Surrogate-model predictions

monoclinic MoO2 (010) with an orthorhombic Y4C5 (010) overlayer was studied in ML-predicted r2SCAN+rVV10, where its work of separation W_sep equals 2.11 J/m2.
hexagonal TaSi2 (0001) with a cubic Pd3Sn (111) overlayer was studied in ML-predicted r2SCAN+rVV10, where its work of separation W_sep equals 3.48 J/m2.
Within ML-predicted r2SCAN+rVV10, tetragonal SrGa4 (101) with a hexagonal MoP (0001) overlayer is found to have a work of separation W_sep of 3.6 J/m2.
cubic Ge (111) with a tetragonal HfO2 (100) overlayer was studied in ML-predicted r2SCAN+rVV10, where its work of separation W_sep equals 1.16 J/m2.
P6/mmm NbAu2(10-10) on P63/mmc Na3Sb(10-10) was studied in ML-predicted r2SCAN+rVV10 (remark: this method failed a lab check: work of separation), where its work of separation W_sep equals 1.61 J/m2.
Within ML-predicted r2SCAN+rVV10, tetragonal WSi2 (110) with an orthorhombic Ta5B6 (010) overlayer is found to have a work of separation W_sep of 5.19 J/m2.
tetragonal IrO2 (110) with a tetragonal SrGa4 (112) overlayer was studied in ML-predicted r2SCAN+rVV10, where its work of separation W_sep equals 2.97 J/m2.
Within ML-predicted r2SCAN+rVV10, Fm-3m HfN(100) on Pm-3m TlCl(110) (remark: this method failed a lab check: work of separation) is found to have a work of separation W_sep of 1.13 J/m2.
Within ML-predicted r2SCAN+rVV10, P63/mmc C(0001) on I4/mcm Zr2Ni(110) is found to have a work of separation W_sep of 1.68 J/m2.
cubic ThO2 (110) with a hexagonal Nb2AlC (0001) overlayer was studied in ML-predicted r2SCAN+rVV10 (remark: this method failed a lab check: work of separation), where its work of separation W_sep equals 1.66 J/m2.
cubic GaAs (111)B with a tetragonal TlInSe2 (100) overlayer was studied in ML-predicted r2SCAN+rVV10, where its work of separation W_sep equals 0.49 J/m2.
the Nb (110)/Si2N2O (010) (sinoite structure) interface was studied in ML-predicted r2SCAN+rVV10 (remark: this method failed its lab check), where its work of separation W_sep equals 2.79 J/m2.
orthorhombic AlTaO4 (010) with a cubic BaMoO3 (111) overlayer was studied in ML-predicted r2SCAN+rVV10 (remark: this method failed a lab check: work of separation), where its work of separation W_sep equals 1.85 J/m2.
Cmcm CaTi2O4(010) on I4/mcm Ta2Si(101) was studied in ML-predicted r2SCAN+rVV10, where its work of separation W_sep equals 2.48 J/m2.
Within ML-predicted r2SCAN+rVV10, tetragonal TiAl (001) with an orthorhombic Ti6Ge5 (010) overlayer is found to have a work of separation W_sep of 4.1 J/m2.
Within ML-predicted r2SCAN+rVV10, Cmcm HfGe2(010) on Fm-3m ThGe(100) is found to have a work of separation W_sep of 2.04 J/m2.
Within ML-predicted r2SCAN+rVV10, I4/mmm Gd2BiO2(101) on Pnma Sr3SiO(100) (remark: this method failed a lab check: work of separation) is found to have a work of separation W_sep of 1.37 J/m2.
tetragonal BaS3 (100) with a trigonal CaZn2As2 (0001) overlayer was studied in ML-predicted r2SCAN+rVV10, where its work of separation W_sep equals 0.67 J/m2.
cubic LaNi2 (111) with a monoclinic TaAs2 (20-1) overlayer was studied in ML-predicted r2SCAN+rVV10, where its work of separation W_sep equals 2.4 J/m2.
Within ML-predicted r2SCAN+rVV10, Al(001) on B-ended MgB2(0001) (aluminium diboride structure) (remark: this method has passed no lab check, and failed one on pairs that react) is found to have a work of separation W_sep of 4.03 J/m2.
Within ML-predicted r2SCAN+rVV10, triclinic In4Sn3O12 (100) with a cubic Yb (110) overlayer (remark: this method failed a lab check: work of separation) is found to have a work of separation W_sep of 3.06 J/m2.
cubic KMgH3 (110) with a cubic Pd3Sn (110) overlayer was studied in ML-predicted r2SCAN+rVV10 (remark: this method failed a lab check: work of separation), where its work of separation W_sep equals 2.12 J/m2.
rhombohedral MgAl2Se4 (0001) with a cubic Rh (111) overlayer was studied in ML-predicted r2SCAN+rVV10 (remark: this method failed a lab check: work of separation), where its work of separation W_sep equals 0.79 J/m2.
Within ML-predicted r2SCAN+rVV10, Cmcm CaAg(010) on Pnma BaI2(100) (remark: this method failed a lab check: work of separation) is found to have a work of separation W_sep of 0.45 J/m2.
monoclinic As2Se3 (010) with a cubic LaPd3 (100) overlayer was studied in ML-predicted r2SCAN+rVV10 (remark: this method failed a lab check: work of separation), where its work of separation W_sep equals 1.64 J/m2.
Within ML-predicted r2SCAN+rVV10, orthorhombic NiSb2 (010) with a hexagonal Lu (0001) overlayer is found to have a work of separation W_sep of 2.76 J/m2.
Within ML-predicted r2SCAN+rVV10, I4/m Ti5Te4(110) on Pmmn Cu3Sn(100) is found to have a work of separation W_sep of 1.04 J/m2.
trigonal HfTe2 (0001) with a tetragonal FePd (001) overlayer was studied in ML-predicted r2SCAN+rVV10, where its work of separation W_sep equals 1.39 J/m2.
the Ir (001)/Ti2N (111) (anti-rutile structure) interface was studied in ML-predicted r2SCAN+rVV10 (remark: this method has passed no lab check, and failed one on pairs that react), where its work of separation W_sep equals 4.72 J/m2.
rhombohedral MoS2 (0001) with a hexagonal Ru (10-10) overlayer was studied in ML-predicted r2SCAN+rVV10 (remark: this method failed a lab check: work of separation), where its work of separation W_sep equals 1.73 J/m2.
cubic YNi2 (100) with a hexagonal Ti2AlN (0001) overlayer was studied in ML-predicted r2SCAN+rVV10, where its work of separation W_sep equals 4.13 J/m2.
Within ML-predicted r2SCAN+rVV10, tetragonal IrO2 (110) with a cubic ScRh3 (100) overlayer is found to have a work of separation W_sep of 3.89 J/m2.